| formula | symmetry | functional | result |
|---|---|---|---|
| Nb2ZrON4 | Cmc21 | ML-DFT (r2SCAN) | static permittivity 37.2 |
| Hf3N2 | R-3 | ML-DFT (r2SCAN) | energy of formation -1.57 eV per atom |